ML-HSE06 gives Y5Cr4Fe2Rh2N8 [P4/mmm] an estimated E_gap of 0.00 eV. ML-HSE06 predicts that SnZnSb2 [P3m1] has an estimated E_gap of 0.00 eV. ML-HSE06 predicts that Sr3MoH4C6N6O10 [P21] has an estimated E_gap of 3.77 eV. ML-HSE06 gives NaNbP2O8 [P-62m] an estimated E_gap of 4.03 eV. ML-HSE06+D3 predicts that SnBi7Te13 [P2/m] has an estimated E_gap of 0.00 eV. ML-G0W0 with spin-orbit coupling gives BiAsSe3 [Fdd2] an estimated E_gap of 0.82 eV. ML-HSE06 predicts that BeZn2CaO4 [I-42m] has an estimated E_gap of 3.84 eV. ML-HSE06 gives La6TeO12 [R-3] an estimated E_gap of 4.59 eV. ML-HSE06 gives MgAgKI4 [I-4] an estimated E_gap of 4.04 eV. ML-HSE06 predicts that LiSb4Te4 [P63/mmc] has an estimated E_gap of 0.00 eV. ML-HSE06 gives PbCNiH6Br3 [Pm] an estimated E_gap of 2.53 eV. ML-HSE06 gives RuGa6Sr3N6 [Amm2] an estimated E_gap of 1.05 eV. ML-HSE06 predicts that AlLiK3F7 [C2] has an estimated E_gap of 9.16 eV. ML-HSE06 predicts that V2Na4O7 [P2_12_12_1] has an estimated E_gap of 5.25 eV. ML-HSE06 predicts that TiNa2Cl6 [R-3] has an estimated E_gap of 3.54 eV. ML-HSE06 gives Au4InBi2Sb [I4/mmm] an estimated E_gap of 0.00 eV.